Estimates from a network trained on simulations for materials that may not exist (not first-principles results):

formula, symmetry, case, theory, remark, result
AlAu₄, P2₁3, "(Al_Au + Au_Al) defect complex, charge: 0", ML-r2SCAN, -, swap energy ΔE_swap for two nearby atoms 0.8 eV
Ga₃Hf₇(031) slab, Cmmm, -, ML-r2SCAN, -, E_vac − E_F 4.0 eV
amorphous Ca₀.₉In₀.₁O₁.₀₅/4H-SiC stack, -, -, ML-r²SCAN with hybrid band edges, a learned potential made the glass; this method failed a lab check, electron barrier height -1.0 eV
H₁₂C₁₂SN₂O₈, P1̄, -, ML-r²SCAN+rVV10, -, hole effective mass m_p* 11 m0
Ag₄InSr₅(110) slab, P4/mmm, -, ML-r2SCAN, -, γ_surf 0.5 J/m2
Al₂Bi₂Te₅(011̄3) slab, P3̄m1, -, ML-r2SCAN, -, γ_surf 0.2 J/m2
F₉FrNi₂Ra₂, R3m, -, ML-r²SCAN+U and HSE06, -, static dielectric constant ε_0 9
C₄Sc₅Se(131) slab, C222, -, ML-r²SCAN+rVV10, -, γ_surf 1.3 J/m2
In0.6875Al0.25Ga0.0625As0.5625P0.4375/In0.125Ga0.875As on GaSb(001), -, -, ML-HSE06 + spin-orbit coupling, this method failed a lab check, valence-band offset (In₀.₆₈₇₅Al₀.₂₅Ga₀.₀₆₂₅As₀.₅₆₂₅P₀.₄₃₇₅ minus In₀.₁₂₅Ga₀.₈₇₅As) -0.4 eV
Ca2Si(P2O7)2, C2/c, -, ML-r²SCAN+U, without LO-TO splitting, highest-frequency Γ mode without LO–TO splitting 1293 cm⁻¹
Nb2BeSi3, P21, -, "ML-r²SCAN, quasi-harmonic to first order", -, mean linear thermal expansion coefficient at 300 K from r2SCAN 8 ppm/K
ordered Hf₀.₅Zr₁.₅Sb, P4̄m2, -, ML-r2SCAN, -, estimated band gap 0.0 eV
Be₄Se₅Zn, Cmc2₁, -, "ML-r²SCAN, averaged at 300 K, over all directions", -, direction-averaged hole mass 0.7 m0
AgO₂Rh(101̄1) slab, R3̄m, from the bulk band edges, ML-HSE06, -, ionization potential (IP) 6.2 eV
W(110) on Mg-ended KMgF3(001) (cubic perovskite structure), -, -, ML-r²SCAN+rVV10 with HSE06 band edges, -, electron Schottky barrier 4.3 eV
Ca₂FeS₆W, P2₁/c, "neutral missing W atom, W-rich", ML-r²SCAN+U, -, formation energy E_f 3.5 eV
Ba2ScTaO6, Fm-3m, W on Ta's site, ML-HSE06, further charges may be stable, trap level E_t − E_v (0/−) 4.1 eV
Ag3CrF7, Cm, -, ML-r²SCAN+U, -, plasma energy 0.4 eV
La6C2NF3, C2/m, -, ML-r2SCAN, -, estimated band gap 0.0 eV
CuPd₆Si₄, P6̄m2, -, ML-LDA, -, formation energy per atom -0.6 eV/atom
monolayer GaSe on Nb2CS2, -, -, ML-r²SCAN+rVV10 with HSE06 band edges, this method failed a lab check, electron Schottky barrier 2.2 eV
La₃Sb₂Y, Ibam, -, ML-r²SCAN+rVV10, -, bulk modulus 53 GPa
Ga₄Ni₄Sr₃, Immm, -, ML-r2SCAN, -, plasma energy 3.5 eV
TiTaN3, R3c, "neutral Ta vacancy, Ta-rich", ML-r²SCAN+rVV10, -, formation energy E_f 9.8 eV
ordered Cd₀.₈Mg₀.₂Se(530) slab, Cmc2₁, -, ML-r²SCAN+rVV10, -, γ_surf 0.5 J/m2
Ge₃MoNi₂PW, P6̄m2, -, ML-PBEsol, -, shear modulus of elasticity 100 GPa
La₂O₃-SrO-Al₂O₃ glass (molar ratio 34.4:43.8:21.9), -, -, ML-r²SCAN with HSE06's shift, a learned potential made the glass; this method failed a lab check, estimated optical band gap (Tauc) 5.1 eV
B₂O₃-Nb₂O₅-TeO₂-SiO₂ glass (molar ratio 31.2:28.8:25.6:14.4), -, -, ML-r²SCAN+rVV10, a learned potential made the glass, density ρ 3.6 g/cm3
Mn3CoB4, Pm, (101) surface, an ML model of the study of adsorption in HSE06 (starting from r²SCAN's structures), -, HSE06 ΔE_ads(H) -0.6 eV
TiN(001) on a K-terminated KMgF₃(001) (cubic perovskite type) substrate, -, -, ML-r²SCAN+rVV10, this method failed a lab check, ideal work of separation 0.3 J/m2
IrRu on amorphous HfO2 with 2 O/nm² between them, -, -, ML-r2SCAN, a learned potential made the glass; this method failed a lab check, effective work function 4.8 eV
Se₅₁Nb₃₈Sb₁₁ glass, -, -, ML-r²SCAN+rVV10, a learned potential made the glass, elastic modulus 54 GPa